Note: every value here is a machine-learned estimate of the named method's result; none was calculated or measured. Some random noise has been added.

Density functional theory with ML-r2SCAN puts the relaxed interfacial work of separation for Pd(111) on baddeleyite-type ZrO2(-111) with 11.3 atoms of Cl per square nanometre where the two meet (remark: not checked against measurements) at 0.3 J/m².
Evaluating the impurity-modified work of separation for the Co(0001)/zircon-type ScPO4(100) interface with an amount of Cl equivalent to 1/3 ML (remark: this method failed a lab check: a work of adhesion's change between two substrates) with ML-r2SCAN+rVV10 gives 0.2 J/m2.
The separation energy per unit area (after relaxation, impurity kept on the side that minimizes the energy) obtained with ML-r2SCAN+rVV10 for the Pt3Sn(111)/O-ended delafossite-type PdCoO2(0001) junction incorporating an amount of Al equivalent to 0.58 ML (remark: this method has passed no lab check, and failed one on pairs that react) is 3.7 J/m2.
What does ML-r2SCAN+rVV10 give for the work of separation of the Cu(111)/B-ended aluminium diboride-type MgB2(10-14) interface after the addition of an amount of N equivalent to 2/3 ML (remark: this method has passed no lab check, and failed one on pairs that react)? 0.9 J/m².
The ML-r2SCAN prediction for the work of separation after relaxation of W(110) on rutile-type IrO2(100) with 1 ML of S between them (remark: not checked against measurements) is 0.56 J/m².
When an overlayer of Re(0001) on YVO4(100) (zircon structure) with an amount of Cr equivalent to 0.21 ML at the buried interface (remark: this method failed a lab check: a work of adhesion's change between two substrates) is treated with ML-r2SCAN+rVV10, the relaxed interfacial work of separation is 1.1 J/m².
Next is the Cu(001)/B-ended aluminium diboride-type TaB2(0001) stack with O at an areal density of 9.1 nm^-2 between the layers (remark: not checked against measurements), where ML-r2SCAN puts the relaxed interfacial work of separation at 0.82 J/m2.
Within the ML-r2SCAN+rVV10 approximation, the relaxed interfacial work of separation for Sb(0001) on GaN(11-20) (wurtzite structure) with 9.7 atoms/nm² of F trapped beneath the film (remark: this method failed its lab check) takes the value about 0.9 J/m2.
The predicted separation energy per unit area (after relaxation, impurity kept on the side that minimizes the energy) for Al(001) in contact with C49-type HfSi2(111) across an interface containing 5.3 C atoms per square nanometre (remark: not checked against measurements), using ML-r2SCAN, is 1.4 J/m².
Turning to a film of Ag(001) on Nb2O5(111) (B-type pentoxide structure) with a sheet density of 6.0e14 C atoms per cm² at the interface (remark: this method failed a lab check: a work of adhesion's change between two substrates), the ML-r2SCAN+rVV10 relaxed separation work amounts to about 0.5 J/m².
With exchange and correlation described by ML-r2SCAN, the film-substrate work of separation (including relaxation, with the impurity remaining on the surface where it is more stable) for CoAl(110) bonded to rhombohedral MoB2-type MoB2(01-12) with C at a coverage of 0.17 ML in between (remark: not checked against measurements) is about 3.08 J/m².
If you need the relaxed separation work (lower of the values for leaving the impurity on the film or on the substrate) for the Cu3Au(111)/Ni2Si(101) (Co2Si structure) interface after the addition of an amount of B equivalent to 0.75 ML (remark: this method has passed no lab check, and failed one on pairs that react), ML-r2SCAN+rVV10 gives about 2.4 J/m2.
Within ML-r2SCAN, the interfacial work of separation (both surfaces relaxed, impurity retained by the one that binds it more strongly) for Pt(111)/rutile-type SnO2(101) with S impurities at 7.4e14 cm⁻² between film and substrate (remark: not checked against measurements) comes to about 0.2 J/m².
